{"compound": "SrSnO3/KTa0.5Nb0.5O3 on Sr0.5Pb0.5TiO3(001)", "method": "an ML model of a dielectric-dependent hybrid with spin–orbit coupling", "remark": "this method failed a lab check", "hole barrier from the first layer into the second [eV]": -0.52}
{"compound": "β-AlIn0.5Ga0.5O3/β-In0.25Ga1.75O3 on β-AlGaO3(010)", "method": "an ML model of a dielectric-dependent hybrid with spin–orbit coupling", "remark": "this method failed a lab check", "hole barrier from the first layer into the second [eV]": 0.01}
{"compound": "BiAl0.75Sc0.25O3–Sr0.5Pb0.5HfO3 heterointerface on LaAl0.75Sc0.25O3(001)", "method": "an ML model of a dielectric-dependent hybrid with spin–orbit coupling", "remark": "this method failed a lab check", "hole barrier from the first layer into the second [eV]": -0.22}
{"compound": "β-Al0.5In0.5GaO3–β-(Al0.25Ga0.75)2O3 heterointerface on β-Al0.5Ga1.5O3(−201)", "method": "an ML model of a dielectric-dependent hybrid with spin–orbit coupling", "remark": "this method failed a lab check", "hole barrier from the first layer into the second [eV]": 0.48}
{"compound": "β-(In0.125Ga0.875)2O3–β-AlIn0.5Ga0.5O3 heterointerface on β-Al0.75In0.25GaO3(010)", "method": "an ML model of a dielectric-dependent hybrid with spin–orbit coupling", "remark": "this method failed a lab check", "hole barrier from the first layer into the second [eV]": 0.02}
{"compound": "β-Ga2O3–β-(Al0.625Ga0.375)2O3 heterointerface on β-Ga2O3(−201)", "method": "an ML model of a dielectric-dependent hybrid with spin–orbit coupling", "remark": "this method failed a lab check", "hole barrier from the first layer into the second [eV]": 0.27}
{"compound": "β-Al0.25In0.5Ga1.25O3/β-Al1.5In0.5O3 on β-AlGaO3(−201)", "method": "an ML model of a dielectric-dependent hybrid with spin–orbit coupling", "remark": "this method failed a lab check", "hole barrier from the first layer into the second [eV]": 0.44}
{"compound": "β-AlGaO3–β-(Al0.75In0.25)2O3 heterointerface on β-Ga2O3(010)", "method": "an ML model of a dielectric-dependent hybrid with spin–orbit coupling", "remark": "this method failed a lab check", "hole barrier from the first layer into the second [eV]": 0.24}
{"compound": "K0.5Ag0.5NbO3/KTaO3 on LSAT(001)", "method": "an ML model of a dielectric-dependent hybrid with spin–orbit coupling", "remark": "this method failed a lab check", "hole barrier from the first layer into the second [eV]": 0.87}
{"compound": "SrTi0.75Ge0.25O3–Sr0.5Pb0.5Sn0.75Ge0.25O3 heterointerface on SrZr0.5Ti0.5O3(001)", "method": "an ML model of a dielectric-dependent hybrid with spin–orbit coupling", "remark": "this method failed a lab check", "hole barrier from the first layer into the second [eV]": -0.22}
{"compound": "PbSnO3–KTa0.25Nb0.75O3 heterointerface on LSAT(001)", "method": "an ML model of a dielectric-dependent hybrid with spin–orbit coupling", "remark": "this method failed a lab check", "hole barrier from the first layer into the second [eV]": 0.70}
{"compound": "SrSn0.5Ti0.5O3–BaHf0.75Sn0.25O3 heterointerface on BiScO3(001)", "method": "an ML model of a dielectric-dependent hybrid with spin–orbit coupling", "remark": "this method failed a lab check", "hole barrier from the first layer into the second [eV]": 0.25}
{"compound": "LaSbO3–BaSn0.25Ti0.75O3 heterointerface on KNbO3(001)", "method": "an ML model of a dielectric-dependent hybrid with spin–orbit coupling", "remark": "this method failed a lab check", "hole barrier from the first layer into the second [eV]": 0.57}
{"compound": "CaZrO3–AgTaO3 heterointerface on SrTiO3(001)", "method": "an ML model of a dielectric-dependent hybrid with spin–orbit coupling", "remark": "this method failed a lab check", "hole barrier from the first layer into the second [eV]": -1.00}
{"compound": "PbHf0.5Ge0.5O3–AgTaO3 heterointerface on GdScO3(001)", "method": "an ML model of a dielectric-dependent hybrid with spin–orbit coupling", "remark": "this method failed a lab check", "hole barrier from the first layer into the second [eV]": 0.18}
{"compound": "β-Al0.75In0.25GaO3–β-Al0.5In0.25Ga1.25O3 heterointerface on β-Al1.25In0.25Ga0.5O3(−201)", "method": "an ML model of a dielectric-dependent hybrid with spin–orbit coupling", "remark": "this method failed a lab check", "hole barrier from the first layer into the second [eV]": -0.11}
{"compound": "BiSc0.5In0.5O3–SrSnO3 heterointerface on Ba0.5Pb0.5ZrO3(001)", "method": "an ML model of a dielectric-dependent hybrid with spin–orbit coupling", "remark": "this method failed a lab check", "hole barrier from the first layer into the second [eV]": 1.18}
{"compound": "NaTaO3–KTa0.75Sb0.25O3 heterointerface on NdScO3(001)", "method": "an ML model of a dielectric-dependent hybrid with spin–orbit coupling", "remark": "this method failed a lab check", "hole barrier from the first layer into the second [eV]": 0.19}
{"compound": "β-Al1.25In0.5Ga0.25O3/β-Al0.25In0.5Ga1.25O3 on β-Al0.5In0.25Ga1.25O3(−201)", "method": "an ML model of a dielectric-dependent hybrid with spin–orbit coupling", "remark": "this method failed a lab check", "hole barrier from the first layer into the second [eV]": -0.29}
{"compound": "La0.5Bi0.5Ga0.75In0.25O3–LaLuO3 heterointerface on BaSnO3(001)", "method": "an ML model of a dielectric-dependent hybrid with spin–orbit coupling", "remark": "this method failed a lab check", "hole barrier from the first layer into the second [eV]": 0.22}
{"compound": "β-Al0.75In0.5Ga0.75O3–β-(Al0.25Ga0.75)2O3 heterointerface on β-Al1.25In0.25Ga0.5O3(−201)", "method": "an ML model of a dielectric-dependent hybrid with spin–orbit coupling", "remark": "this method failed a lab check", "hole barrier from the first layer into the second [eV]": 0.37}
{"compound": "AgTa0.5Nb0.5O3/LaGa0.75Sc0.25O3 on BiSc0.75Lu0.25O3(001)", "method": "an ML model of a dielectric-dependent hybrid with spin–orbit coupling", "remark": "this method failed a lab check", "hole barrier from the first layer into the second [eV]": 0.74}
{"compound": "SrZr0.25Sn0.75O3–SrHfO3 heterointerface on LaGa0.75Sc0.25O3(001)", "method": "an ML model of a dielectric-dependent hybrid with spin–orbit coupling", "remark": "this method failed a lab check", "hole barrier from the first layer into the second [eV]": -0.23}
{"compound": "KNbO3–KTa0.5Nb0.5O3 heterointerface on KTaO3(001)", "method": "an ML model of a dielectric-dependent hybrid with spin–orbit coupling", "remark": "this method failed a lab check", "hole barrier from the first layer into the second [eV]": 0.11}